Machine-learning estimates

[ML-r2SCAN] Ti8Re6SiW3C6 (P-3c1): electron-phonon resistivity at 300 K = 47 μΩ-cm
[ML-r2SCAN] HfGe/indium phosphide (110): interface energy E_int = 0.5 J m-2
[ML-HSE06] MgMo₃(BO₃)₄ (C2, #5): estimated VBM–CBM gap = 1.5 eV
[ML-r²SCAN+rVV10] PtOF₂(001) (Cc, #9), from the bulk band edges: ionization energy = 8.6 eV
[ML-r2SCAN] amorphous Zn59Ga21Sb20 oxide (remark: a learned potential made the glass): εs = 13
[ML-r2SCAN] CdZn₂O₃ (Imm2, #44): high-frequency dielectric constant = 5.4
[ML-r2SCAN] Ca₄ZnS₅ (I4/m, #87): formation energy from the elements = -2.0 eV/atom
[ML-r²SCAN+rVV10] amorphous Te₆₃S₁₉As₁₁Sb₇ (remark: a learned potential made the glass): gravimetric density = 5.2 g/cc
[ML-r2SCAN] Cs₃K₄Cu₄AgTe₄S₂ (P1̄, #2): shear elastic modulus = 6 GPa
[ML-HSE06] Ba3FeC4 (C2/m): estimated VBM–CBM gap = 0.1 eV
[ML-r2SCAN] Ba3Ge4Si2 (P31m): estimated VBM–CBM gap = 0.0 eV
[an ML model of a dielectric-dependent hybrid with spin–orbit coupling] KNbO3/NaTa0.25Sb0.75O3 on AgNbO3(001) (remark: this method failed a lab check): ΔEv (KNbO₃ relative to NaTa₀.₂₅Sb₀.₇₅O₃) = 0.6 eV